Estimates, from a fitted model

Likewise, Dy5Sb3 possesses an ML-estimated elastic constant c12 of 47.7 gigapascals.